Estimates, from a fitted model

Columns: ML-estimated band gap [eV]; ML-estimated Debye temperature [K]; ML-estimated formation enthalpy [eV/atom]
Cu2VKO4: 1.62, 324, -1.70
Bi1.2Sb0.8Te2S [#166]: 0.29, 177, -0.20
AuCsS3Zr: 1.81, 181, -1.34
InYBa2O5: 3.77, 338, -2.95
KGeP: 1.27, 314, -0.42
Ba0.94Sr0.06Bi12Mo5O34: 2.69, 275, -1.68
Rb2TeO6: 3.48, 212, -1.04
Ge0.14SePb0.86: 0.25, 168, -0.46
Sn0.93In0.07Bi2Te4: 0.23, 152, -0.26
Sr3S3ClO8: 5.40, 329, -2.39
Fe1.9Ni0.1SiSe4: 0.80, 230, -0.47
InSbO4 [#109]: 3.49, 487, -1.80
Ag2O0.87N0.13: 1.56, 157, -0.09
HgCaSe2: 1.77, 185, -1.21
NaTlI4O12: 3.64, 209, -0.55
La3AsS5Br1.6Cl0.4: 2.84, 242, -1.90